Calculated results with some random noise added

4H-SiC, vanadium substituting for Si neighboring Ge substituting for Si by approximate HSE06 hybrid DFT → (−/0) acceptor level above the valence band 1.73 eV
Si-I, substitutional Zn on the Si site adjacent to Ga at a site normally held by Si by approximate HSE06 → binding energy (positive if they attract) (Fermi level at the valence band's top) 0.7 eV